Estimates, from a fitted model

F7SrTa    ML-estimated average volume per atom    13.68 Å³
CdK4Pt2    ML-estimated average volume per atom    33.1 Å³
CsNi2Te3    ML-estimated average volume per atom    31.3 Å³
B2Co2EuN    ML-estimated average volume per atom    11.99 Å³
Cl3F4H12NbO4 (P21/c, #14)    ML-estimated average volume per atom    11.66 Å³
NaTe2    ML-estimated average volume per atom    32.5 Å³
B3Na2O13Yb5    ML-estimated average volume per atom    11.59 Å³
CdH3N3O2Sr4    ML-estimated average volume per atom    15.27 Å³